Ca3ScAu2 intermetallic (Cmmm) / ML-r²SCAN / ħω_p,min: 2.16 eV
scandium manganese copper nitride ScMnCuN2 (I-4m2) / ML-r²SCAN / ħω_p,min: 1.61 eV
calcium gold platinum phosphide Ca2Au2Pt4P (I4/mmm) / ML-r²SCAN / ħω_p,min: 3.63 eV
NbPd6Cu5 intermetallic (Cmmm) / ML-r²SCAN / ħω_p,min: 3.36 eV
Sr9YIn2Sn12Sb (P1) / ML-r²SCAN / ħω_p,min: 1.15 eV
NiGe2SbPb (C2) / ML-r²SCAN / ħω_p,min: 3.33 eV
vanadium platinum silicide VPtSi2 (P4/mmm) / ML-r²SCAN / ħω_p,min: 3.43 eV
ZnGe8Al2 (P4/mmm) / ML-r²SCAN / ħω_p,min: 2.48 eV
Fe2P3S (Pm) / ML-r²SCAN / ħω_p,min: 1.12 eV
Ni4Bi3SbP8 (P-3) / ML-r²SCAN / ħω_p,min: 2.14 eV
Rh2AgTi intermetallic (P-3m1) / ML-r²SCAN / ħω_p,min: 3.97 eV
Hf3Co4Zn (R-3m) / ML-r²SCAN / ħω_p,min: 3.29 eV
AlPdPt intermetallic (Imm2) / ML-r²SCAN / ħω_p,min: 4.35 eV
lanthanum tantalum vanadium carbide La2Ta2V3C5 (C2/m) / ML-r²SCAN / ħω_p,min: 2.17 eV
Ba12Pt5In intermetallic (Immm) / ML-r²SCAN / ħω_p,min: 1.39 eV
V5Ta4Co intermetallic (P4/mmm) / ML-r²SCAN / ħω_p,min: 3.17 eV
lanthanum gadolinium bismuth oxide La2Gd2Bi2O (I4/mmm) / ML-r²SCAN / ħω_p,min: 1.86 eV
Hf3Si2B2 (Cmmm) / ML-r²SCAN / ħω_p,min: 3.03 eV
ThMn3 intermetallic (R-3m) / ML-r²SCAN / ħω_p,min: 1.54 eV
SrCuNi intermetallic (C2/m) / ML-r²SCAN / ħω_p,min: 2.54 eV
Mn6ZnP4 (P-6m2) / ML-r²SCAN / ħω_p,min: 1.68 eV
zirconium germanide Zr5Ge (C2/m) / ML-r²SCAN / ħω_p,min: 2.74 eV
MoZr2Si2 (P4/mbm) / ML-r²SCAN / ħω_p,min: 2.43 eV
ScAlRh2 (P4/mmm) / ML-r²SCAN / ħω_p,min: 3.09 eV
chromium cobalt germanide Cr14CoGe (Cmmm) / ML-r²SCAN / ħω_p,min: 1.35 eV
Y2Rh3MgGe4 (P-4m2) / ML-r²SCAN / ħω_p,min: 2.77 eV
Sr12Li46Ti6Zn3 intermetallic (C2/m) / ML-r²SCAN / ħω_p,min: 1.08 eV
Ga12Au6Sn (R-3) / ML-r²SCAN / ħω_p,min: 4.36 eV
Nb2GeC (R3m) / ML-r²SCAN / ħω_p,min: 4.29 eV
silver lead boride AgPbB2 (Amm2) / ML-r²SCAN / ħω_p,min: 3.47 eV
strontium platinum niobium oxide SrPtNbO6 (P-6m2) / ML-r²SCAN / ħω_p,min: 0.50 eV
Y5PtIn4 (P4/mmm) / ML-r²SCAN / ħω_p,min: 2.88 eV